# Approximate values from a learned model for possibly hypothetical materials

MgY2HfO6 [No. 146] | ML-r²SCAN | largest harvesting figure: 0.71 GPa
Sr4Ti3O10 [No. 42] | ML-r²SCAN | largest harvesting figure: 27.33 GPa
cristobalite-type phosphorus oxynitride [No. 24] | ML-r²SCAN | largest harvesting figure: 3.46 GPa
Cu6HfWS8 [No. 216] | ML-r²SCAN | largest harvesting figure: 0.27 GPa
Ag3VTe4 [No. 215] | ML-r²SCAN+rVV10 and r²SCAN | largest harvesting figure: 1.15 GPa
Ba4Ti3S10 [No. 1] | ML-r²SCAN | largest harvesting figure: 0.97 GPa
La3FeBiS7 [No. 173] | ML-r²SCAN and HSE06 | largest harvesting figure: 5.26 GPa
VP2O7 [Fdd2] | ML-r²SCAN+U and HSE06 | largest harvesting figure: 1.74 GPa
LiTlHPaO3 [No. 5] | ML-r²SCAN+rVV10 and r²SCAN | largest harvesting figure: 1.75 GPa
bismuth oxyfluoride [No. 4] | ML-r²SCAN+rVV10 and r²SCAN | largest harvesting figure: 6.49 GPa
TaRuP [No. 216] | ML-r²SCAN | largest harvesting figure: 0.73 GPa
Ba3CaMn2O8 [No. 99] | ML-r²SCAN+U and HSE06 | largest harvesting figure: 0.64 GPa
Ca3ZrVAg3S8 [No. 216] | ML-r²SCAN | largest harvesting figure: 2.27 GPa
Ca2RuO5 [No. 107] | ML-r²SCAN | largest harvesting figure: 1.98 GPa
CrSnMoO6 [No. 102] | ML-r²SCAN+U and HSE06 | largest harvesting figure: 0.54 GPa
CaMn2Si3Bi2Mo3P9 [No. 1] | ML-r²SCAN | largest harvesting figure: 1.03 GPa